Machine-learning estimates, not calculations

Calculations on Immm Nb3B4(001) on Fm-3m PbTe(100) with surrogate r2SCAN+rVV10 (remark: this method failed a lab check: work of separation) yield a separation work of 2.1 J/m².